Estimates, from a fitted model

Columns: ML-estimated melting point [kelvin]; ML-estimated formation energy [eV/at.]; ML-estimated Debye temperature [K]
F5KPt 664 -2.02 207
ReTm 2275 -0.15 217
Ce13Sr2 832 -0.04 130
H2O3 225 -0.22 302
IF (iodine monofluoride) 352 -0.87 138
B3O 2009 -0.99 1188
NaTe3 653 -0.39 149
Eu2Co3Te2 1349 -0.80 214
CeGd 1155 -0.08 145
OsBr4 (osmium tetrabromide) 503 -0.31 121
Ge2Au 756 0.01 238
B2CuLu 1787 -0.52 461
KLi2Sb 1066 -0.64 271
Cs2F6Te 792 -2.58 153
Al2Mo3S12 916 -0.70 228
InO2Tl 1328 -1.37 245
ScO2 2196 -3.31 685
Sb0.6As1.4 899 -0.04 250
K0.45Cs0.55Cl 908 -2.28 171
RhBr3 730 -0.59 164
Br2ClFeHK 570 -1.16 162
In9Ru8Y26 1313 -0.51 247
NaP5 (space group Pna2_1, orthorhombic) 673 -0.21 282
Br15Cs6LaTb2 1033 -2.20 126
CrPtSn 1397 -0.34 231
B9F8Te 525 -1.73 262
BBaH5 977 -0.48 296
CaInO6Ta2 1739 -2.83 380
Ag15Sb2Se6Te5Tl 926 -0.17 139
Hf6Sb11Y3 1868 -0.86 252
O17Te4 (space group F-43m) 563 -0.35 312